Estimated by a model fitted to DFT

Crystal & Method & Remark & Work of separation [J/m²] \\
\hline
Pnma Bi₂S₃(100) with a Pm3̄m YPt₃(100) overlayer & ML-estimated r2SCAN+rVV10 & this method failed a lab check: work of separation & 1.65 \\
Pm3̄m YbHg(110) with a P3̄m1 Ni₂In₃(101̄0) overlayer & ML-estimated r2SCAN+rVV10 & - & 2.33 \\
Sr(001) on Si3N4(10−10) (β-silicon nitride structure) & ML-estimated r2SCAN+rVV10 & this method failed its lab check & 1.38 \\
Fm3̄m CsF(100) with a Fd3̄m HfMo₂(100) overlayer & ML-estimated r2SCAN+rVV10 & this method failed a lab check: work of separation & 0.81 \\
Cmcm ScSi(010) on I4/mmm In(101) & ML-estimated r2SCAN+rVV10 & - & 1.53 \\
Fm3̄m NaCl(100) with an Immm K₂PtS₂(001) overlayer & ML-estimated r2SCAN+rVV10 & - & 0.26 \\
Pmmn Ag3Sn(001) on I4/m Nb5Te4(110) & ML-estimated r2SCAN+rVV10 & - & 0.85 \\
I4/mmm Ba₂HfS₄(110) with a Fm3̄m DyH₂(110) overlayer & ML-estimated r2SCAN+rVV10 & this method failed a lab check: work of separation & 0.98 \\
Pnnm FeAs₂(101) with a Fd3̄m ZnCr₂O₄(100) overlayer & ML-estimated r2SCAN+rVV10 & - & 1.66 \\
Pm3̄m YPt₃(111) with a R3̄m Sb(0001) overlayer & ML-estimated r2SCAN+rVV10 & - & 1.7 \\
Pm3̄m LuPd(111) with a Fm3̄m Al(111) overlayer & ML-estimated r2SCAN+rVV10 & - & 2.57 \\
Pm3̄m FeNi₃(111) with a P6₃/mmc NiSb(0001) overlayer & ML-estimated r2SCAN+rVV10 & - & 3.59 \\